1. ordered Ga0.25Al1.75O3 [No. 148]: ML-r2SCAN high-frequency dielectric constant ε∞ (r2SCAN) 3.2
2. In2MgGeS6 [No. 14]: ML-HSE06 ε∞ 5.6
3. La2YTa2VO12 [No. 15]: ML-HSEsol ε∞ 4.0
4. BaUP4S15 [No. 149]: ML-r2SCAN and r2SCAN+rVV10 ε∞ 4.7